Rough figures, taken from calculations and perturbed at random.

If approximate hybrid DFT (HSE06) is used for thallium occupying Ge or Si lattice sites at the interface of germanium on (001)-oriented silicon (1.69×10¹⁴ cm⁻²), the resulting partition energy (inside Ge less inside Si) is about -0.66 eV.
We report the approximate hybrid DFT (HSE06) partition energy (inside In0.5Al0.5P less inside In0.5Ga0.5P) for antimony substituted for phosphorus at the interface of In0.5Al0.5P grown on In0.5Ga0.5P(001) (1.55×10¹⁴ cm⁻²) as about 0.11 eV.
For the In0.25Ga0.75As/GaAs(001) heterojunction with an interfacial F interstitial (1.56×10¹⁴ cm⁻²), the partition energy (inside In0.25Ga0.75As less inside GaAs) expected from approximate DFT (r2SCAN) is about -0.31 eV.
Question: For tellurium substituted for arsenic at the interface of AlAs grown on GaAs(001) (1.56×10¹⁴ cm⁻²), what is the partition energy (inside AlAs less inside GaAs) in approximate hybrid DFT (HSE06)? Answer: -0.12 eV.
Evaluating the partition energy (inside Ge less inside Si) for selenium occupying Ge or Si lattice sites at the interface of germanium on (111)-oriented silicon (1.95×10¹⁴ cm⁻²) with approximate DFT (r2SCAN) gives 0.19 eV.
Within approximate hybrid DFT (HSE06), the partition energy (inside AlN less inside GaN) for Al- or Ga-site Mg at the AlN-on-GaN(0001) interface (2.85×10¹⁴ cm⁻²) comes to 0.21 eV.
Approximate DFT (r2SCAN) | Te in place of As or P at the interface of In0.5Ga0.5As on InP(001) (1.43×10¹⁴ per cm²) | partition energy (inside In0.5Ga0.5As less inside InP) | -0.14 eV
Using approximate DFT (r2SCAN), we find that the partition energy (inside AlN less inside GaN) for Al- or Ga-site Mn at the AlN-on-GaN(0001) interface (2.85×10¹⁴ cm⁻²) (remark: a nearly equal site gives another shift) is about -0.04 eV.
What does approximate DFT (r2SCAN) give for the partition energy (inside Ge less inside Si0.25Ge0.75) of Te_Ge or Te_Si at the Ge/Si0.25Ge0.75(001) heterointerface (1.59×10¹⁴ cm⁻²) (remark: the alloy is an ordered stand-in)? about -0.1 eV.
Modelling Al- or Ga-site Si at the Al0.5Ga0.5As-on-GaAs(001) interface (1.56×10¹⁴ cm⁻²) with approximate hybrid DFT (HSE06), one finds that the partition energy (inside Al0.5Ga0.5As less inside GaAs) is about 0.03 eV.
For antimony substituted for nitrogen at the interface of In0.25Ga0.75N grown on GaN(0001) (2.85×10¹⁴ cm⁻²), the partition energy (inside In0.25Ga0.75N less inside GaN) at the approximate hybrid DFT (HSE06) level of theory is -0.55 eV.
When Ga- or In-site B at the In0.5Ga0.5As-on-InP(001) interface (1.43×10¹⁴ cm⁻²) is treated with approximate DFT (r2SCAN), the partition energy (inside In0.5Ga0.5As less inside InP) is about 0.1 eV.
Estimated partition energy (inside In0.5Ga0.5P less inside GaAs) for As- or P-site Se at the In0.5Ga0.5P-on-GaAs(001) interface (1.56×10¹⁴ cm⁻²) (approximate hybrid DFT (HSE06)): -0.09 eV.
With exchange and correlation described by approximate DFT (r2SCAN), the partition energy (inside Al0.25Ga0.75As less inside GaAs) for Al- or Ga-site Zn at the Al0.25Ga0.75As-on-GaAs(001) interface (1.56×10¹⁴ cm⁻²) is about -0.01 eV.
